Estimated by a model fitted to DFT

Within estimated HSE06, a complex of aluminum substituting for cerium and a Cr_i interstitial in ceria (CeO2) (Fm-3m) (remark: shallow levels aren't counted) is found to have a 0/-1 charge-state transition energy above the VBM of 3.28 eV.
Within ML-predicted HSE06, a Co atom at an interstitial site beside P on the Si site in diamond cubic Si (Fd-3m) (remark: shallow levels aren't counted) is found to have an energy of the +2/+1 transition above the valence band top of 0.6 eV.
Within ML-predicted HSE06, germanium at a zirconium site beside a Ba_Zr substitution in monoclinic ZrO2 (remark: shallow levels aren't counted) is found to have a position of the -2/-4 level above the VBM of 4.3 eV.
Li on Al's site next to Mn on Al's site in wurtzite AlN was studied in ML-predicted HSE06 (remark: shallow levels aren't counted), where its location of ε(0/-1) above the valence band edge equals 1.74 eV.
Within estimated HSE06, Ba on Ge's site next to Cl on Ge's site in germanium (remark: shallow levels aren't counted) is found to have a +1/-1 charge-state transition energy above the VBM of 0.64 eV.
Y on In's site next to interstitial F in bixbyite In2O3 was studied in ML-predicted HSE06 (remark: shallow levels aren't counted), where its transition level for 0/-1 relative to the VBM equals 0.98 eV.
S in place of one Si atom next to a Mn interstitial in 3C-SiC (F-43m) was studied in ML-HSE06 (remark: shallow levels aren't counted), where its +2/+1 thermodynamic level (from VBM) equals 0.95 eV.
The Hf_Al substitutional defect in the first coordination shell of a single Cl interstitial in rhombohedral LaAlO3 was studied in ML-estimated HSE06 (remark: shallow levels aren't counted), where its thermodynamic +1/0 level above the valence band equals 2.98 eV.
Within ML-predicted HSE06, the N_B-Sn_B pair in bulk hexagonal BN (remark: shallow levels aren't counted) is found to have a transition level above valence band (+1/0) of 3.2 eV.
Within surrogate HSE06, the first-neighbour pair formed by the Mg_Y substitutional defect and a single O vacancy in cubic Y2O3 (remark: shallow levels aren't counted) is found to have a position of the 0/-1 level above the VBM of 4.72 eV.
A nearest-neighbor pair of iodine in place of one oxygen atom and an Al_Si substitution in α-quartz SiO2 was studied in ML-estimated HSE06 (remark: shallow levels aren't counted), where its ε(+2/+1) − E_V equals 0.81 eV.
Within surrogate HSE06, a nearest-neighbor pair of Ba on the In site and Al substituting for In in InGaZnO4 (P2/m) (an ordered alloy) (remark: shallow levels aren't counted) is found to have a location of ε(0/-1) above the valence band edge of 0.96 eV.
Within estimated HSE06, W occupying one Mo site as a nearest neighbour of Si at a site normally held by Mo in molybdenite (MoS2) (P63/mmc) (remark: shallow levels aren't counted) is found to have a -1/-2 level relative to the VBM of 0.85 eV.
Within ML-predicted HSE06, the Be_i-N_i complex in wurtzite GaN (P63mc) (remark: shallow levels aren't counted) is found to have a +3/+2 charge-state transition energy above the VBM of 0.14 eV.
Within ML-estimated HSE06, the nearest-neighbour configuration of Ge substituting for C and N at an interstitial site in diamond (remark: shallow levels aren't counted) is found to have an energy of the +1/0 transition above the valence band top of 1.75 eV.
Substitutional phosphorus on the gallium sublattice beside boron substituting for gallium in beta-Ga2O3 was studied in ML-predicted HSE06 (remark: shallow levels aren't counted), where its transition level for +3/+2 relative to the VBM equals 0.09 eV.
A nearest-neighbor pair of substitutional Sr on the Ge sublattice and F at an O site in hexagonal GeO2 was studied in ML-estimated HSE06 (remark: shallow levels aren't counted), where its transition level above valence band (0/-1) equals 2.03 eV.
The F_O-S_O complex in polar orthorhombic HfO2 (Pca21) was studied in ML-predicted HSE06 (remark: shallow levels aren't counted), where its energy of the +5/+3 transition above the valence band top equals 1.23 eV.
Within ML-HSE06, a Sb atom occupying a Si site paired with a vacant Si site in orthorhombic Si2N2O (remark: shallow levels aren't counted) is found to have a ε(+1/0) − E_V of 1.96 eV.
Within ML-predicted HSE06, P on the Be sublattice immediately neighbouring La occupying one Be site in wurtzite BeO (remark: shallow levels aren't counted) is found to have a transition level above valence band (-2/-4) of 9.17 eV.
Within estimated HSE06, Li at an interstitial site paired with the As-on-O substitution at nearest-neighbour distance in wurtzite ZnO (remark: shallow levels aren't counted) is found to have a transition level above valence band (+1/0) of 1.07 eV.
Within estimated HSE06, the W_In-V_P pair in zinc-blende InP (remark: shallow levels aren't counted) is found to have a ε(0/-1) referenced to the valence band edge of 1.32 eV.
A single Al atom replacing W with interstitial Na as its nearest neighbour in 2H-WSe2 was studied in ML-predicted HSE06 (remark: shallow levels aren't counted), where its transition level for 0/-1 relative to the VBM equals 0.21 eV.
The La_Zr-Co_i pair in HfZrO4 (Pc) (an ordered alloy) was studied in estimated HSE06 (remark: shallow levels aren't counted), where its energy of the 0/-1 transition above the valence band top equals 4.32 eV.
A vacant Al site adjacent to the Mn_i defect in α-Al2O3 was studied in estimated HSE06 (remark: shallow levels aren't counted), where its ε(+2/+1) referenced to the valence band edge equals 1.27 eV.
The Si_Ti-Ti_i pair in anatase TiO2 (I41/amd) was studied in ML-predicted HSE06 (remark: shallow levels aren't counted), where its transition level for +3/+2 relative to the VBM equals 3.31 eV.
Ge at a site normally held by Mg and an interstitial Li atom side by side in rock-salt MgO was studied in surrogate HSE06 (remark: shallow levels aren't counted), where its thermodynamic charge transition level (+3/+1) from the valence band equals 3.8 eV.
Within estimated HSE06, Fe replacing a Si atom paired with an extra, interstitial Cl atom in HfSiO4 (I41/amd) (remark: shallow levels aren't counted) is found to have a -2/-3 charge-state transition energy above the VBM of 5.08 eV.
Within estimated HSE06, a single Re atom replacing Ti and one Mg atom in place of a host Ti atom side by side in tetragonal SrTiO3 (I4/mcm) (remark: shallow levels aren't counted) is found to have a 0/-1 level relative to the VBM of 2.71 eV.
A single Na interstitial in the first coordination shell of a single Mg atom replacing Si in SiGe, ordered as zinc blende (the real alloy is random) was studied in estimated HSE06 (remark: shallow levels aren't counted), where its 0/-1 level, VBM-referenced equals 0.06 eV.
The Mo-on-Ga substitution immediately neighbouring one In atom in place of a host Ga atom in ZB GaAs was studied in estimated HSE06 (remark: shallow levels aren't counted), where its transition level above valence band (+2/+1) equals 0.2 eV.
Within ML-predicted HSE06, the Ti_Ca-H_i complex in fluorite CaF2 (remark: shallow levels aren't counted) is found to have an energy of the +3/+2 transition above the valence band top of 3.85 eV.